Estimates, from a fitted model

Columns: ML-estimated transverse acoustic velocity [km/s]; ML-estimated average atomic volume [Å³]; ML-estimated melting temperature [K]; ML-estimated θ_D [K]
Ba1.04Sr0.96Mg2Fe12O22 is 3.61 11.74 1628 501
Cs0.25Li0.75O1.87 is 2.24 13.46 677 289
Na₀.₀₀₁Mn₁.₀₇₁Zn₀.₀₀₉Ag₀.₀₁₉Te [P6₃/mmc] is 1.91 25.3 1351 197
Ba₀.₉₂Ni₄Sb₅.₇₂Sn₆.₂₈ is 2.42 23.1 1068 266
Ge₀.₀₇₈Si₃.₈₂₂Mo₅.₇Hg₂₀.₄ is 1.38 20.7 817 145
ZnTiRu₂Sb₂ is 2.82 17.87 1490 320
MgBeSi₂P₄ is 4.47 18.67 1741 534
Pb₁.₈Ba₀.₂WO₅ [C2/m] is 1.54 16.55 1240 193